Estimated by a model fitted to DFT

hafnium oxide [P2_1/c, No. 14], migration of the tungsten interstitial, monoclinic, 6+ charge state / ML-estimated r²SCAN / migration barrier 2.4 eV